# Predictions of a model fitted to DFT (not simulated directly)

## InCsTe2 (space group #140)
ML-r2SCAN+rVV10 results
electron effective mass along c: 0.29 m0

## Zn4MnS5 (space group P3m1)
ML-r²SCAN results
electron effective mass along c: 4.5 m0

## Ac3WO9B (space group #173)
ML-r²SCAN results
electron effective mass along c: 2.26 m0

## CaKP3O9 (space group #62)
ML-r²SCAN results
electron effective mass along c: 0.53 m0

## NiY3K2H3Se5 (space group #173)
ML-r²SCAN results
electron effective mass along c: 4.2 m0

## C10H18NiS2O8 (space group Cm)
ML-r2SCAN+rVV10 results
electron effective mass along c: 13.3 m0

## GaBiO3 (space group #161)
ML-r²SCAN results
electron effective mass along c: 0.50 m0

## Tl3Y4KS8 (space group #8)
ML-r2SCAN+rVV10 results
electron effective mass along c: 1.31 m0

## ReMgH9 (space group #194)
ML-r²SCAN results
electron effective mass along c: 0.84 m0

## Ba2Hf3O10H (space group #19)
ML-r²SCAN results
electron effective mass along c: 10.2 m0

## BeMoN2 (space group R3m)
ML-r²SCAN results
electron effective mass along c: 0.77 m0

## Sn2BaP2 (space group #194)
ML-r²SCAN results
electron effective mass along c: 0.39 m0

## YSF (space group #187)
ML-r²SCAN results
electron effective mass along c: 0.42 m0

## Cs2K2Cd3Sn2Bi2Br20 (space group P-1)
ML-r2SCAN+rVV10 results
electron effective mass along c: 1.28 m0

## Pu2Li2O7 (space group #15)
ML-r²SCAN results
electron effective mass along c: 1.77 m0

## FrMn(SeO4)2 (space group Pbam)
ML-r²SCAN results
electron effective mass along c: 5.3 m0

## GdSr4Sb3O13 (space group #98)
ML-r²SCAN results
electron effective mass along c: 0.42 m0

## UMg3K3S8 (space group #166)
ML-r2SCAN+rVV10 results
electron effective mass along c: 19.9 m0

## K2TeO3 (space group #147)
ML-r²SCAN results
electron effective mass along c: 1.85 m0

## TiCr2O8 (space group #35)
ML-r2SCAN+U+rVV10 results
electron effective mass along c: 3.1 m0

## Na2NiSe2 (space group Cmc21)
ML-r²SCAN results
electron effective mass along c: 2.80 m0

## CdMgS2 (space group #160)
ML-r2SCAN+rVV10 results
electron effective mass along c: 0.241 m0

## TiAg2Na2Se4 (space group #121)
ML-r2SCAN+rVV10 results
electron effective mass along c: 2.53 m0

## V2InAcO8 (space group #119)
ML-r²SCAN results
electron effective mass along c: 1.60 m0

## Al2YLuO6 (space group #31)
ML-r²SCAN results
electron effective mass along c: 0.98 m0

## Ge2MoO7 (space group #5)
ML-r²SCAN results
electron effective mass along c: 2.01 m0

## AgTc2FrTeO7 (space group #160)
ML-r²SCAN results
electron effective mass along c: 9.2 m0

## ZnGdKSe3 (space group #63)
ML-r2SCAN+rVV10 results
electron effective mass along c: 4.2 m0

## RhEr3Y6K3O17 (space group #2)
ML-r²SCAN results
electron effective mass along c: 13.1 m0

## InCsK2P2 (space group #72)
ML-r2SCAN+rVV10 results
electron effective mass along c: 0.226 m0

## CdKP (space group #129)
ML-r2SCAN+rVV10 results
electron effective mass along c: 0.51 m0

## Rb2PtV6O18 (space group #148)
ML-r²SCAN results
electron effective mass along c: 9.0 m0